Estimates, from a fitted model

ML-estimated bandgap [eV]
Cs9Sr2Sb6Br31: 2.53
SrBr0.97I0.03Cl: 6.52
B0.75Al0.25As: 1.78
CoSeCl: 1.48
Gd3Au0.2Bi0.8O6: 2.79
Cu2.92Ag0.08PS3Se: 2.12
La0.05Bi0.95FeO3: 2.26
Ag2.19Ba6Sn4.81S16: 2.03
ZrSe3O8: 4.78
Nb2Cu3Cl16: 2.05
Cs0.9Rb0.1As2Cl3O13: 5.58
Mg2Ge0.312Si0.078Sn0.6Bi0.01 [Fm-3m]: 0.45
Fe1.87Cr0.13O3: 2.11
K3AsS4 [Pnma]: 3.06
Zn2GaAgTe4: 1.46
Cu3AsSe3: 1.43